| compound | space group | case | theory | remark | result |
|---|---|---|---|---|---|
| BaSr2Gd4B2Pb3O18(02-21) surface | R3c | from the bulk band edges | ML-DFT-HSE06 | - | IP 6.3 eV |
| HfSe2 monolayer contacted by Au (110) | - | - | ML-r2SCAN+rVV10 | - | ideal work of separation (unrelaxed) 0.7 J/m² |
| calcium tin nitride (Ca3SnN3) | R-3 | (01-12) surface plane | ML-DFT-r2SCAN | - | γ_surf 0.9 J/m² |
| α-Ta | - | dilute Al solute | ML-DFT-r2SCAN | - | heat of solution ΔH_sol from the pure element -0.4 eV |
| As2S3 | P2_1/c | - | ML-r2SCAN+rVV10 | - | average lattice thermal conductivity κ_L at 300 K without isotope scattering (Boltzmann transport equation, r2SCAN) 3 W/m·K |
| Ag2CdGeTeS3 | I-4 | - | ML-HSE06 with spin-orbit coupling where it matters, averaged at 300 K, over all directions | - | direction-averaged hole mass from HSE06 0.8 m0 |
| CuAc2SbTe5(010) surface | Pnma | from the bulk band edges | ML-DFT-HSE06 | - | IP 4.9 eV |
| a-Al0.5La0.29Si0.21O1.6 | - | - | ML-DFT-r2SCAN | a learned potential made the glass | dielectric constant κ (static) 12 |
| Hf8Mo3Se4 | P-6m2 | - | ML-DFT-r2SCAN | - | estimated E_g 0.0 eV |
| Ba3SrSi2 | P21/m | - | ML-DFT-r2SCAN | - | rigidity modulus 14 GPa |
| thorium barium carbide (Th2BaC) | R3m | - | ML-DFT-r2SCAN | - | rigidity modulus 15 GPa |
| orthorhombic ZrPbO3 | - | germanium dopant on an oxygen site (Ge_O) | an ML model of the study of a defect (r2SCAN, against HSE06's band edges) | further charges may be stable | mid-gap defect formation energy in the most favourable chemical-potential limit 3.8 eV |